tellurium dioxide [P2$_1$2$_1$2$_1$], F dopant on a Te site, at the chemical potential limit most favorable to the defect | ML-r2SCAN with HSE06 band edges (remark: further charges may be stable) | formation energy at the VBM for charge state +1 2.22 eV
Ge(SeO$_3$)$_2$ [Pa$\bar{3}$], Sb dopant on a Ge site, at the chemical potential limit most favorable to the defect | ML-r2SCAN with HSE06 band edges (remark: further charges may be stable) | formation energy at the VBM for charge state +1 -2.77 eV
Sr$_3$Ga$_3$SbSi$_2$O$_{14}$ [P321], Co dopant on a Ga site, at the chemical potential limit most favorable to the defect | ML-r2SCAN with HSE06 band edges (remark: further charges may be stable) | formation energy at the VBM for charge state +1 -1.08 eV
distrontium silicide [Pnma], Eu dopant on a Sr site, at the chemical potential limit most favorable to the defect | ML-r2SCAN with HSE06 band edges (remark: further charges may be stable) | formation energy at the VBM for charge state +1 -0.02 eV